Compound & Symmetry & System & Theory & Remark & Result \\
\hline
cubic ZrO$_{2}$ (111) covered by hexagonal WN (10$\bar{1}$2) & - & - & ML-r2SCAN+rVV10 with HSE06 band edges & this method failed a lab check & Schottky barrier height for electrons 1.24 eV \\
LiSr$_{2}$Fe$_{2}$N$_{3}$ (010) surface & C2/c & from the bulk band edges & ML-HSE06 & - & VBM depth below vacuum 2.27 eV \\
Rb$_{2}$YCd$_{3}$F$_{12}$ & R$\bar{3}$m & - & ML-r2SCAN & - & ω$_{p}$ 0.71 eV \\
Pd$_{4}$InGe & Pmc2$_{1}$ & - & ML-r2SCAN & - & formation energy per atom -0.52 eV atom⁻¹ \\
Sm3Pd7Ga4 & C2/m & - & ML-r2SCAN & - & bulk modulus K 119 GPa \\
Zr4C2PS & P-6m2 & (30-31) surface & ML-r2SCAN+rVV10 & - & work function Φ 3.46 eV \\
RbZn$_{2}$(BO$_{3}$)Br$_{2}$ & R32 & - & ML-r2SCAN & - & formation energy per atom -1.92 eV atom⁻¹ \\
TiRhGa (11$\bar{2}$1) surface & P$\bar{6}$2m & - & ML-r2SCAN & - & work function Φ 4.43 eV \\
Pt (111)–monolayer MoSi$_{2}$N$_{4}$ interface & - & - & ML-r2SCAN+rVV10 with HSE06 band edges & this method failed a lab check & Schottky barrier height for electrons 1.39 eV \\
Hf$_{0.41}$La$_{0.33}$Zr$_{0.26}$O$_{1.404}$N$_{0.288}$ glass & - & - & ML-r2SCAN & a learned potential made the glass & low-frequency dielectric constant 23.8 \\
Sb$_{8}$Te$_{92}$ glass & - & - & ML-r2SCAN with HSE06's shift & a learned potential made the glass; this method failed a lab check & estimated E$_{g}$ (Tauc) 0.45 eV \\
amorphous As4Te59Se37 & - & - & ML-r2SCAN with HSE06's shift & a learned potential made the glass; this method failed a lab check & estimated E$_{g}$ (Tauc) 0.64 eV \\
SrFeF$_{6}$ & P$\bar{1}$ & neutral Fe vacancy, Fe-rich & ML-r2SCAN & - & energy of formation 11.09 eV \\
Fe$_{3}$ZnC (001) surface & Pmmm & - & ML-r2SCAN & - & specific surface energy 1.85 J/m2 \\
W3Ir on amorphous Al2O3 with 4.5 O/nm² between them & - & - & ML-r2SCAN & a learned potential made the glass & ideal work of separation with unrelaxed surfaces 2.23 J/m2 \\
monolayer SnS on CoSi2(110) & - & - & ML-r2SCAN+rVV10 with HSE06 band edges & this method failed a lab check & Schottky barrier height for electrons 1.10 eV \\
Tl2OF3 & P-1 & - & ML-r2SCAN+rVV10 and HSE06 & - & static dielectric constant 12.9 \\
BAs & F$\bar{4}$3m & Cu interstitial & ML-r2SCAN with HSE06 band edges & further charges may be stable & E(0/-1) - E$_{VBM}$ 1.93 eV \\
Cr$_{2}$Co$_{3}$Zn & P4/mmm & - & ML-r2SCAN & - & formation energy per atom 0.12 eV atom⁻¹ \\
Y$_{3}$SiTe$_{2}$ & C2/m & neutral Te vacancy, Te-rich & ML-r2SCAN & - & energy of formation 4.10 eV \\
Bi$_{6}$FeP$_{2}$O$_{14}$F$_{2}$ & C2/c & - & ML-r2SCAN+U and HSE06 & - & static dielectric constant 30.0 \\
Sc15Ag10Te12S18 & R3m & (11-20) surface & ML-r2SCAN & - & specific surface energy 0.50 J/m2 \\
Sn$_{18}$As$_{15}$Se$_{67}$ glass & - & - & ML-r2SCAN+rVV10 & a learned potential made the glass & density ρ 4.71 g/cc \\
Ti$_{18}$Ga$_{6}$Co$_{19}$Ir$_{2}$ & R$\bar{3}$m & - & ML-r2SCAN & - & ω$_{p}$ 1.96 eV \\